Predictions of a model fitted to DFT for possibly hypothetical materials

When ScAl5C4O (space group #160) is calculated with ML-HSE06 with spin-orbit coupling where it matters, over all directions, the average electron effective mass is 0.44 m0.

We ran ML-r²SCAN+rVV10 on P42/mnm RuO2(100)/R-3m Ba3Nb2O8(01-12) (remark: this method failed a lab check) and found that its work of separation W_sep is 1.10 J m-2.

When the interface between Ga(010) and BaO-terminated BaSnO3(001) is calculated with ML-r²SCAN+rVV10 with HSE06 band edges, the electron barrier height is -0.47 eV.

We ran ML-r²SCAN+rVV10 on S and Ir on each other's sites in Ti3IrS6 (space group R-3) (charge: 0) and found that its formation energy of a close antisite pair is 3.79 eV.

We ran ML-hybrid DFT (HSE06) on the (11-1) surface of LiAg3PbTiO6 (space group C2) (from the bulk band edges) and found that its ionisation energy is 6.24 eV.

When Mn7In36Cu14PdRu2 (space group #148) is calculated with ML-DFT (r2SCAN), the plasma energy is 2.99 eV.

We ran ML-r²SCAN+rVV10 with HSE06 band edges on a P63/mmc Co(0001) contact on F-43m AlP(110) (remark: this method failed a lab check) and found that its electron barrier height is 0.54 eV.

When Zn2FePd9 (space group #123) is calculated with ML-DFT (r2SCAN), the plasma energy is 4.84 eV.

We ran ML-DFT (r2SCAN) on MgZr7 (space group #225) and found that its formation energy from the elements is 0.08 eV per atom.

We ran ML-r²SCAN+rVV10 on the interface between Ti(0001) and WO2(111) (remark: this method failed a lab check) and found that its work of separation W_sep is 3.74 J m-2.

When the (20-1) surface plane of trivanadium tetrasulfide (space group #12) is calculated with ML-DFT (r2SCAN), the workfunction is 4.90 eV.

When Pm at the Nd position in La3NdHf4O14 (space group #166) is calculated with ML-r²SCAN with HSE06 band edges (remark: further charges may be stable; 4f levels left out), the (1+/0) defect level above the top of the valence band is 0.65 eV.